Surrogate-model predictions

estimated r²SCAN+rVV10 run on cubic Co₂MnSi(110)/orthorhombic OsAs₂(010) (remark: this method failed a lab check: work of separation) finished: work of interfacial separation = 2.71 J m⁻²
estimated r²SCAN+rVV10 run on tetragonal Ta₂Ni(110)/rock-salt InTe(111) finished: work of interfacial separation = 2.75 J m⁻²
estimated r²SCAN+rVV10 run on Pm-3m HfRu(100) on Pm-3m PrHg(110) finished: work of interfacial separation = 3.35 J m⁻²
estimated r²SCAN+rVV10 run on rhombohedral Sb(0001)/cubic Nb₃Sn(111) finished: work of interfacial separation = 2.21 J m⁻²
estimated r²SCAN+rVV10 run on Fm-3m PbS(110) on P4/nmm NdOBr(001) finished: work of interfacial separation = 0.32 J m⁻²
estimated r²SCAN+rVV10 run on I4/mmm TiAl3(001) on I4/mmm WSi2(110) finished: work of interfacial separation = 4.03 J m⁻²
estimated r²SCAN+rVV10 run on orthorhombic Cu₂SnTe₃(010)/orthorhombic RbO(011) (remark: this method failed a lab check: work of separation) finished: work of interfacial separation = 0.28 J m⁻²
estimated r²SCAN+rVV10 run on I-4 Zr3Te(110) on P4/mmm MnGa(001) finished: work of interfacial separation = 3.67 J m⁻²